# Predictions of a model fitted to DFT for known or invented materials

According to an ML model of the study of a defect (r2SCAN+rVV10, against HSE06's band edges), Feᵢ in PbSnTe₂ (space group #166) (remark: further charges may be stable) has a defect's formation energy in mid-gap, under the growth that favours it of 1.65 eV.

At the ML-r2SCAN with HSE06 band edges level, Vac_Mg in MgPdTeO₆ (space group #102) (in the growth that favours it most) (remark: further charges may be stable) shows a formation energy with Fermi level in mid gap of 3.88 eV.

At the ML-r2SCAN with HSE06 band edges level, Vac_F in CaInF₅ (space group #71) (in the growth that favours it most) (remark: further charges may be stable) shows a formation energy with Fermi level in mid gap of -0.13 eV.

According to an ML model of the study of a defect (r2SCAN+rVV10, against HSE06's band edges), interstitial Zn in AgIn3Sb2Te2 (space group P-4m2) (remark: further charges may be stable) has a defect's formation energy in mid-gap, under the growth that favours it of 1.47 eV.

At the ML-r2SCAN with HSE06 band edges level, Cl_O in Mg₂PtO₄ (space group #164) (in the growth that favours it most) (remark: further charges may be stable) shows a formation energy with Fermi level in mid gap of 2.94 eV.

At the ML-r2SCAN with HSE06 band edges level, Siᵢ in BaSiN₂ (space group #14) (in the growth that favours it most) (remark: further charges may be stable) shows a formation energy with Fermi level in mid gap of 5.73 eV.

According to ML-r2SCAN with HSE06 band edges, W_V in Ba₂VN₃ (space group #64) (in the growth that favours it most) (remark: further charges may be stable) has a formation energy with Fermi level in mid gap of -0.62 eV.

At the ML-r2SCAN with HSE06 band edges level, As_Ge in Ag₂HgGeS₄ (space group #7) (in the growth that favours it most) (remark: further charges may be stable) shows a formation energy with Fermi level in mid gap of 0.32 eV.

At the ML-r2SCAN with HSE06 band edges level, Mgᵢ in Mg₂₄Te₂₀SeS₃ (space group #25) (in the growth that favours it most) (remark: further charges may be stable) shows a formation energy with Fermi level in mid gap of 0.31 eV.

According to ML-r2SCAN with HSE06 band edges, Cl on O's site in C7H7CaNO6 (space group C2/c) (in the growth that favours it most) (remark: further charges may be stable) has a formation energy with Fermi level in mid gap of 2.07 eV.

At the ML-r2SCAN with HSE06 band edges level, Si_Zn in Ba₂ZnSi₂O₇ (space group #15) (in the growth that favours it most) (remark: further charges may be stable) shows a formation energy with Fermi level in mid gap of -0.13 eV.

According to ML-r2SCAN with HSE06 band edges, Sm replacing Cu in stannite Cu₂BeSnS₄ (at the chemical potential limit most favorable to the defect) (remark: further charges may be stable) has a formation energy with Fermi level in mid gap of 2.96 eV.

At the ML-r2SCAN with HSE06 band edges level, C_Al in ordered In₀.₂₅Al₀.₇₅As (space group #215) (in the growth that favours it most) (remark: further charges may be stable) shows a formation energy with Fermi level in mid gap of 2.92 eV.

At the ML model of the study of a defect (r2SCAN, against HSE06's band edges) level, Mn_W in Na₃WO₄Cl (space group #129) (remark: further charges may be stable) shows a defect's formation energy in mid-gap, under the growth that favours it of 1.97 eV.

According to ML-r2SCAN+rVV10 with HSE06 band edges, P_Se in AgAsSe₃ (space group #14) (in the growth that favours it most) (remark: further charges may be stable) has a formation energy with Fermi level in mid gap of 1.33 eV.

At the ML-r2SCAN with HSE06 band edges level, O_N in Ca₃AlN₃ (space group #14) (in the growth that favours it most) (remark: further charges may be stable) shows a formation energy with Fermi level in mid gap of 0.57 eV.

At the ML-r2SCAN+rVV10 with HSE06 band edges level, Hᵢ in Cd₂ZnSe₃ (space group #44) (in the growth that favours it most) (remark: further charges may be stable) shows a formation energy with Fermi level in mid gap of 1.56 eV.

According to ML-r2SCAN+rVV10 with HSE06 band edges, Vac_Li in LiP₂Se (space group #61) (in the growth that favours it most) (remark: further charges may be stable) has a formation energy with Fermi level in mid gap of 0.44 eV.

According to ML-r2SCAN+rVV10 with HSE06 band edges, N_Te in Nb₂SiTe₄ (space group #14) (in the growth that favours it most) (remark: further charges may be stable) has a formation energy with Fermi level in mid gap of 3.07 eV.

According to ML-r2SCAN with HSE06 band edges, Co_Ir in Ir₂(SeO₃)₃ (space group #62) (in the growth that favours it most) (remark: further charges may be stable) has a formation energy with Fermi level in mid gap of -0.21 eV.

According to an ML model of the study of a defect (r2SCAN, against HSE06's band edges), Si_Ga in Zn₂GaPN₄ (space group #82) (remark: further charges may be stable) has a defect's formation energy in mid-gap, under the growth that favours it of 0.11 eV.

At the ML-r2SCAN with HSE06 band edges level, Cl_O in bixbyite lutetium sesquioxide (in the growth that favours it most) (remark: further charges may be stable) shows a formation energy with Fermi level in mid gap of 0.28 eV.

At the ML-r2SCAN+rVV10 with HSE06 band edges level, Vac_Te in ordered SnTe₀.₅Se₀.₅ (space group #26) (in the growth that favours it most) (remark: further charges may be stable) shows a formation energy with Fermi level in mid gap of 1.40 eV.

At the ML-r2SCAN+rVV10 with HSE06 band edges level, Si_Ga in InGa₂Sb₃ (space group #9) (in the growth that favours it most) (remark: further charges may be stable) shows a formation energy with Fermi level in mid gap of 0.65 eV.